Neural-network predictions for possibly hypothetical materials (not calculations)

ML-HSE06 + SOC run on In0.875Ga0.125As0.4375P0.5625/In0.125Al0.75Ga0.125As on InP(001) (remark: this method failed a lab check) finished: band offset VBM(In0.875Ga0.125As0.4375P0.5625) − VBM(In0.125Al0.75Ga0.125As) = 0.07 eV
ML-HSE06 + SOC run on Hg0.5Mg0.5Te/Hg0.375Cd0.625S0.3125Te0.6875 on Zn0.375Cd0.625Te(001) (remark: this method failed a lab check) finished: band offset VBM(Hg0.5Mg0.5Te) − VBM(Hg0.375Cd0.625S0.3125Te0.6875) = -0.03 eV